# Output of a DFT surrogate (not simulated directly)

When tetragonal VNaCo2 (space group P4/mmm, tetragonal) is calculated with ML-r2SCAN, the mean interband ε2 from 800 to 2500 nm is 29.6.
When orthorhombic Ba12Pd5In (space group Immm, orthorhombic) is calculated with ML-r2SCAN, the mean interband ε2 from 800 to 2500 nm is 25.1.
We ran ML-r²SCAN+rVV10 on monoclinic La6AlSe5 (space group C2/m, monoclinic) and found that its mean interband ε2 from 800 to 2500 nm is 12.8.
When tetragonal Sr2Pt3AgAl4 (space group P-4m2, tetragonal) is calculated with ML-r2SCAN, the mean interband ε2 from 800 to 2500 nm is 43.3.
When Zr3Sc9In2Ga3Pd6 (space group Immm) is calculated with ML-r2SCAN, the mean interband ε2 from 800 to 2500 nm is 38.4.
When cubic RhTiGa4 (space group F-43m, cubic) is calculated with ML-r2SCAN, the mean interband ε2 from 800 to 2500 nm is 32.3.
When La2In4Ga13Si5As2 (space group Cm) is calculated with ML-r2SCAN, the mean interband ε2 from 800 to 2500 nm is 62.1.
When tetragonal In12GaSn3 (space group P4/mmm, tetragonal) is calculated with ML-r2SCAN, the mean interband ε2 from 800 to 2500 nm is 63.2.
We ran ML-r²SCAN+rVV10 on monoclinic RuSnTe4 (space group P2/m, monoclinic) and found that its mean interband ε2 from 800 to 2500 nm is 17.0.
We ran ML-r2SCAN on Ca4Rh3Zn (space group Pmmm) and found that its mean interband ε2 from 800 to 2500 nm is 38.7.
When tetragonal Y2Ti5Cu2Pt2 (space group I4/mmm, tetragonal) is calculated with ML-r2SCAN, the mean interband ε2 from 800 to 2500 nm is 41.7.
We ran ML-r2SCAN on orthorhombic TiAl12 (space group Cmmm, orthorhombic) and found that its mean interband ε2 from 800 to 2500 nm is 93.6.